Properties predicted by machine learning for known or invented materials (not calculations)

formula & symmetry & system & functional & remark & result \\
\hline
Hf2Mn3Cr6InS16 & Fd-3m & - & ML-DFT (r2SCAN) & - & formation enthalpy -1.19 eV atom⁻¹ \\
SbSn3 & P-4m2 & (001) surface & ML-r2SCAN+rVV10 & - & work function φ 4.48 eV \\
amorphous Al48Sb21Mg17Y14 oxide & - & - & ML-hybrid DFT (HSE06) & a learned potential made the glass & estimated bandgap with tail states 4.52 eV \\
Ti3WRu & C2/m & - & ML-DFT (r2SCAN) & - & bulk modulus B 183 GPa \\
a-Ge12As45S43 (at.%) & - & - & an ML model of a learned potential & - & ρ_mass 3.37 g/cc \\
CsRuP3As4 & Pma2 & (010) surface & ML-DFT (r2SCAN) & - & γ_surf 0.30 J m⁻² \\
CsCuSiS3 & C222_1 & - & ML-r2SCAN+rVV10 & - & formation enthalpy -0.95 eV atom⁻¹ \\
a-Al2O3 covered by crystalline Ti3AlN4 & - & - & ML-DFT (r2SCAN) & a learned potential made the glass; this method failed a lab check & effective work function 3.26 eV \\